Machine-learning estimates, not calculations

hexagonal Ti5Si3(10-10) on top of cubic Tm2O3(110)
functional: ML-predicted r2SCAN+rVV10
remark: this method failed a lab check: work of separation
W_sep: 3 J/m^2

Tl(0001) in contact with rutile-type SnO2(101)
functional: ML-predicted r2SCAN+rVV10
remark: this method failed a lab check: a work of adhesion's change between two substrates
W_sep: 1.1 J/m^2

Ti(0001) in contact with anti-anatase-type Mo2N(101)
functional: ML-predicted r2SCAN+rVV10
remark: this method has passed no lab check, and failed one on pairs that react
W_sep: 5.6 J/m^2

cubic CoSi(100) on top of trigonal Ag2F(01-11)
functional: ML-predicted r2SCAN+rVV10
W_sep: 2 J/m^2

Cmcm DyCl3(001) on Fm-3m HgF2(100)
functional: ML-predicted r2SCAN+rVV10
W_sep: 0.6 J/m^2

Pm-3m YZn(110) on C2/m TaSb2(001)
functional: ML-predicted r2SCAN+rVV10
W_sep: 2.5 J/m^2

orthorhombic SrSi6N8(010) on top of rhombohedral InBO3(10-14)
functional: ML-predicted r2SCAN+rVV10
W_sep: 2.5 J/m^2

cubic SrMg(111) on top of cubic HoHg(111)
functional: ML-predicted r2SCAN+rVV10
W_sep: 1.9 J/m^2

trigonal BaZnO2(01-12) on top of tetragonal MgSiAs2(101)
functional: ML-predicted r2SCAN+rVV10
W_sep: 1.5 J/m^2

tetragonal MoSi2(001) on top of hexagonal BaAgSb(10-12)
functional: ML-predicted r2SCAN+rVV10
remark: this method failed a lab check: work of separation
W_sep: 1.5 J/m^2

cubic PbS(110) on top of tetragonal AlGaAs2(100) [zincblende (110)]
functional: ML-predicted r2SCAN+rVV10
W_sep: 1.2 J/m^2

tetragonal RuO2(100) on top of cubic ZrN(100)
functional: ML-predicted r2SCAN+rVV10
W_sep: 3 J/m^2